Machine-learning estimates, not calculations

With ML-predicted HSE06, we obtain for a cadmium substitutional on gallium adjacent to a bromine substitutional on arsenic in zinc-blende gallium arsenide (remark: shallow levels aren't counted) an E(+1/-1) - E_VBM of 1.32 eV.
Calculations on Ca on Si's site next to Te on Si's site in 4H-SiC [P63mc] with ML-HSE06 yield a binding energy (Ca_Si^{0} + Te_Si^{+2} → (Ca_Si-Te_Si)^{+2}, positive = bound) of 0.44 eV.